Predictions of a model fitted to DFT for known or invented materials.

Ta6NbRu [#139]
functional: ML-r2SCAN meta-GGA
Debye temperature TD: 291 K

Mg3ScO6 [Cmmm]
functional: ML-r2SCAN meta-GGA
interband part of Im ε(ω) at a photon energy of 2 eV: 0.598

PdSc4Ge3O14 [#215]
functional: ML-r²SCAN+SOC
conduction band spin splitting parameter αc: 0.0016 eV Å

alpha-BaV2(P2O7)2
functional: ML-r²SCAN+U
phonon free energy Fph(200 K): 85.0 meV/atom

Pd2InGa [P63/mmc]
functional: ML-r2SCAN meta-GGA
figure of merit ρλ along the optimal transport axis: 10.8 ×10⁻¹⁶ Ω m²

CaCu2SiSe4 [P3121]
functional: ML-HSE06 hybrid DFT
predicted minimum direct band gap: 2.35 eV

Sn17H11AsO [#2]
functional: ML-r²SCAN+rVV10
spacing of the two lowest CBs: 0.16 eV

Mo3CrIn2C2 [#26]
functional: ML-r2SCAN meta-GGA
figure of merit ρλ along the optimal transport axis: 14.4 ×10⁻¹⁶ Ω m²

ZnSnAsP [#24]
functional: ML-r²SCAN+rVV10
single-crystal elastic constant C11: 110 GPa

CrCoRh6 [#123]
functional: ML-r2SCAN meta-GGA
Debye temperature TD: 490 K

Cs3AuSi4 [#59]
functional: ML-r2SCAN meta-GGA
lattice contribution to the static dielectric constant: 3.98

Sc2Cu3Zn [P63/mmc]
functional: ML-r2SCAN meta-GGA
Debye temperature TD: 378 K

Tl3Cd2NiF9 [#164]
functional: ML-r²SCAN+U
predicted minimum direct band gap: 4.11 eV

YCr3F9 [Amm2]
functional: ML-r²SCAN+U
average volume per atom: 13.4 Å^3/atom

Li6Ti4MnCu2Rh3 [#63]
functional: ML-r2SCAN meta-GGA
400–700 nm absorption cross section per volume of a sphere in water in the small-particle limit: 14.9 μm²/μm³

Sr2RuSi2O7 [#113]
functional: ML-r²SCAN+U and HSE06
maximum TSM electromechanical coupling k²: 0.5 %

K3POS3 [#36]
functional: ML-r2SCAN meta-GGA
universal anisotropy: 0.48

Ca6Au2Ga [Fmmm]
functional: ML-r2SCAN meta-GGA
interband part of Im ε(ω) at a photon energy of 0.5 eV: 59

Ca4RuO6 [#167]
functional: ML-r2SCAN meta-GGA
phonon free energy Fph(50 K): 58.2 meV/atom

NbOTe4Cl4 [#2], Tm_{Nb} center, optimal growth conditions for forming the defect
functional: ML-r²SCAN with HSE06 band edges
remark: further charges may be stable
formation energy at the VBM for charge state +1: 1.57 eV

ScIn2Pd10Ru [#123]
functional: ML-r2SCAN meta-GGA
400–700 nm absorption cross section per volume of a sphere in water in the small-particle limit: 13.6 μm²/μm³

Pb2ZnFeO6 [#225]
functional: ML-r²SCAN+U
spin polarization at the Fermi level: -44 %

PdRh2Zn [#123]
functional: ML-r2SCAN meta-GGA
single-crystal elastic constant C13: 182 GPa

TmVB4 [#55], v_{B}^{0} center, B-rich regime
functional: ML-r2SCAN meta-GGA
remark: 4f moments left out
total moment difference (final − initial): 0.01 Bohr magnetons